Calculated results with some random noise added

At the approximate HSE06 level, a single Si atom replacing Hf and a vacancy on the Hf sublattice on neighbouring sites in hafnon, HfSiO4 (remark: the host may rearrange around Si_Hf–v_Hf(+2); the host may rearrange around v_Hf(+2)) shows a fixed-charge binding energy for Si_Hf(0) + v_Hf(+2) → Si_Hf–v_Hf(+2) of 1.96 eV.
According to approximate HSE06, N substituting for O and the Al_Hf substitutional defect side by side in polar orthorhombic HfO2 has an energy of the +1/-1 transition above the valence band top of 2.4 eV.